Machine-learning estimates, not calculations

Calculations on the nearest-neighbour configuration of the C_Si substitutional defect and Na on the Si sublattice in α-quartz SiO2 with surrogate HSE06 (remark: shallow levels aren't counted) yield a thermodynamic charge transition level (+2/+1) from the valence band of 0.46 eV. Calculations on the nearest-neighbour configuration of Li on the In sublattice and a single Lu atom replacing In in bixbyite In2O3 with ML-predicted HSE06 (remark: shallow levels aren't counted) yield a transition level above valence band (+1/0) of 0.65 eV. Calculations on the Pt-on-C substitution adjacent to the Sc_C substitutional defect in 3C-SiC (F-43m) with ML-estimated HSE06 (remark: shallow levels aren't counted) yield a transition level above valence band (+3/+2) of 0.4 eV. Calculations on Ta replacing a Zr atom next to substitutional Zn on the Zr sublattice in monoclinic ZrO2 with ML-estimated HSE06 (remark: shallow levels aren't counted) yield an energy of the +2/+1 transition above the valence band top of 0.39 eV. With ML-estimated HSE06, we obtain for the C_La-Ta_La pair in hexagonal La2O3 (remark: shallow levels aren't counted) a thermodynamic charge transition level (-4/-5) from the valence band of 4.7 eV. Calculations on one Fe atom in an interstitial position paired with F at a site normally held by O at nearest-neighbour distance in cubic Y2O3 (Ia-3) with ML-HSE06 (remark: shallow levels aren't counted) yield a +3/+2 level relative to the VBM of 1.77 eV. With estimated HSE06, we obtain for the Al_Hf-Mn_i complex in monoclinic HfO2 (remark: shallow levels aren't counted) a transition level above valence band (+1/0) of 3.11 eV. With ML-estimated HSE06, we obtain for the Cl-on-N substitution directly beside Re occupying one Ga site in wurtzite GaN (remark: shallow levels aren't counted) a transition level above valence band (0/-1) of 3.18 eV. With ML-estimated HSE06, we obtain for substitutional Cl on the O site next to an interstitial Mn atom in monoclinic Ga2O3 (remark: shallow levels aren't counted) a transition level above valence band (+3/+2) of 2.17 eV. Calculations on a complex of an extra N atom between lattice sites and Mg substituting for Hf at nearest-neighbour separation in Hf0.5Zr0.5O2 in hafnia's polar orthorhombic form, with Hf and Zr in alternate (001) planes with ML-estimated HSE06 (remark: shallow levels aren't counted) yield a thermodynamic +1/0 level above the valence band of 1.83 eV. Calculations on substitutional Pd on the Si sublattice paired with a F_i interstitial in c-Si with ML-predicted HSE06 (remark: shallow levels aren't counted) yield a 0/-1 level, VBM-referenced of 0.87 eV. Calculations on B on Mg's site next to interstitial K in rock-salt MgO with estimated HSE06 (remark: shallow levels aren't counted) yield a transition level above valence band (+2/+1) of 5.22 eV. Calculations on a complex of beryllium replacing an aluminum atom and lutetium in place of one aluminum atom in α-Al2O3 (R-3c) with surrogate HSE06 (remark: shallow levels aren't counted) yield a transition level above valence band (0/-1) of 1.39 eV. With ML-estimated HSE06, we obtain for the N interstitial adjacent to a single Si atom replacing C in diamond (remark: shallow levels aren't counted) an energy of the 0/-1 transition above the valence band top of 3.1 eV. Calculations on a nearest-neighbor pair of tantalum on the zinc site and scandium in place of one zinc atom in wurtzite ZnO with estimated HSE06 (remark: shallow levels aren't counted) yield a thermodynamic charge transition level (+4/+3) from the valence band of 1.32 eV.